{"compound": "cubic RuAl(110)/InSe(0001) [P-6m2]", "method": "ML-r2SCAN+rVV10 with HSE06 band edges", "remark": "this method failed a lab check", "electron injection barrier [eV]": 0.23}
{"compound": "cubic V(100)/orthorhombic Bi2Al4O9(100), coincidence cell 2", "method": "ML-r2SCAN+rVV10 with HSE06 band edges", "remark": "this method failed a lab check", "electron injection barrier [eV]": 0.75}
{"compound": "cubic VRh3(100)/cubic LaN(100)", "method": "ML-r2SCAN+rVV10 with HSE06 band edges", "remark": "this method failed a lab check", "electron injection barrier [eV]": -0.50}
{"compound": "hexagonal Ru7B3(11-20)/tetragonal NiSi3P4(100)", "method": "ML-r2SCAN+rVV10 with HSE06 band edges", "remark": "this method failed a lab check", "electron injection barrier [eV]": 0.53}
{"compound": "cubic LaSn3(111)/rhombohedral CsICl2(01-12)", "method": "ML-r2SCAN+rVV10 with HSE06 band edges", "remark": "this method failed a lab check", "electron injection barrier [eV]": 1.19}
{"compound": "cubic ScNi2(111)/orthorhombic BiF3(010)", "method": "ML-r2SCAN+rVV10 with HSE06 band edges", "remark": "this method failed a lab check", "electron injection barrier [eV]": 1.56}
{"compound": "Pm-3m BaNbO3(100) on Fddd RuAl2(001)", "method": "ML-r2SCAN+rVV10 with HSE06 band edges", "remark": "this method failed a lab check", "electron injection barrier [eV]": 0.76}
{"compound": "Fm-3m Ag(100) on Fddd RuAl2(001)", "method": "ML-r2SCAN+rVV10 with HSE06 band edges", "remark": "this method failed a lab check", "electron injection barrier [eV]": 0.82}
{"compound": "orthorhombic AuSn4(001)/cubic MgIn2S4(100), coincidence cell 2", "method": "ML-r2SCAN+rVV10 with HSE06 band edges", "remark": "this method failed a lab check", "electron injection barrier [eV]": 0.34}
{"compound": "Im-3m Fe(110) on C2/m AlNbO4(110)", "method": "ML-r2SCAN+rVV10 with HSE06 band edges", "remark": "this method failed a lab check", "electron injection barrier [eV]": 1.05}
{"compound": "cubic LaH2(110)/hexagonal AlN(10-10)", "method": "ML-r2SCAN+rVV10 with HSE06 band edges", "remark": "this method failed a lab check", "electron injection barrier [eV]": 2.15}
{"compound": "hexagonal Ru(0001)/triclinic CaGe2O5(010)", "method": "ML-r2SCAN+rVV10 with HSE06 band edges", "remark": "this method failed a lab check", "electron injection barrier [eV]": 0.76}
{"compound": "monoclinic Ta2Te3(20-1)/orthorhombic Sn2S3(001)", "method": "ML-r2SCAN+rVV10 with HSE06 band edges", "remark": "this method failed a lab check", "electron injection barrier [eV]": 0.55}
{"compound": "monoclinic Pd7Se2(100)/SiC(110) [F-43m]", "method": "ML-r2SCAN+rVV10 with HSE06 band edges", "remark": "this method failed a lab check", "electron injection barrier [eV]": 0.79}
{"compound": "hexagonal Ti5Si3(0001)/tetragonal ZrO2(001)", "method": "ML-r2SCAN+rVV10 with HSE06 band edges", "remark": "this method failed a lab check", "electron injection barrier [eV]": 0.90}
{"compound": "cubic Co2FeAl(110)/rhombohedral In6WO12(11-20)", "method": "ML-r2SCAN+rVV10 with HSE06 band edges", "remark": "this method failed a lab check", "electron injection barrier [eV]": 0.50}